Surrogate-model predictions

polar orthorhombic HfO₂ (Pca2₁, No. 29), nearest-neighbor Feᵢ–Ti_Hf pair; ML-predicted HSE06 (remark: shallow levels aren't counted); (0/-1) acceptor level above the valence band: 3.94 eV
monoclinic Ga₂O₃, nearest-neighbor Zr_Ga–Mo_Ga pair; estimated HSE06 (remark: shallow levels aren't counted); (+2/+1) double donor level above the valence band: 2.76 eV
4H-SiC (P63mc), F on Si's site next to Ge on Si's site; surrogate HSE06 (remark: shallow levels aren't counted); (+2/+1) double donor level above the valence band: 0.56 eV